# ML estimates for real and hypothetical materials (not first-principles results)

ML-r²SCAN run on Sr2LaMg2YO7 (Ima2, No. 46) finished: elastic tensor component C44 = 68 GPa
ML-r2SCAN+rVV10 run on Ba2CoAl (P63/mmc, No. 194) finished: elastic tensor component C44 = 1 GPa